Rough figures, taken from calculations and perturbed at random.

Modelling WSSe on HfSe2 (remark: this method failed a lab check: barrier for holes) with approximate r²SCAN+rVV10 with HSE06 band edges, one finds that the valence band step from WSSe to HfSe2 is -1.01 eV.
Method: approximate r²SCAN; property: energy of an interstitial at the interface relative to the main interface site; structure: the O interstitial at the interface between Si0.75Ge0.25 and the Si(001) substrate (1.69×10¹⁴ per cm²) (remark: the alloy is an ordered stand-in; a nearly equal site gives another shift); value: 0.04 eV.
Property: valence band step from WTeS to WS2; system: WTeS on WS2 (remark: this method failed a lab check: barrier for holes); approximate r²SCAN+rVV10 with HSE06 band edges value: about -0.01 eV.
For reference, the approximate r²SCAN+rVV10 with HSE06 band edges conduction band step from MoSeS to WTe2 for the WTe2/MoSeS vdW heterojunction is about 0.58 eV.
The short answer is that the approximate r²SCAN migration energy (Em) for three-dimensional transport for diffusion of the Sn(C)-Vac(C) complex in cubic C (carbon) (Fd-3m, diamond-cubic, q = -2) (remark: r2SCAN's barrier changed by -0.90 eV from the smaller supercell to the larger, so it may not be converged in the cell's size) is 10.25 eV.
If you need the segregation free energy at grain boundaries (ΔF_seg) for tungsten in platinum at 750 K, approximate r²SCAN gives 0.3 eV.
The approximate HSE06 with spin–orbit coupling result for the valence band step from In0.1875Al0.8125N to GaN of the GaN/Al0.8125In0.1875N heterojunction on a (10−10) GaN substrate (remark: this method failed a lab check: barrier for holes) is about 0.24 eV.
For the MoS2/WSi2N4 vdW heterojunction (remark: this method failed a lab check: barrier for holes), the approximate r²SCAN+rVV10 with HSE06 band edges valence band step from MoS2 to WSi2N4 is about 0.18 eV.
Our approximate r²SCAN+rVV10 with HSE06 band edges estimate of the conduction band step from MoTeSe to BiBrTe for BiBrTe on MoTeSe is -0.7 eV.
For Be in place of Ge or Si at the interface of Si0.5Ge0.5 on Ge(001) (1.55×10¹⁴ per cm²) (remark: the alloy is an ordered stand-in), the impurity energy at the interface relative to the Ge interior at the approximate HSE level of theory is about 0.1 eV.
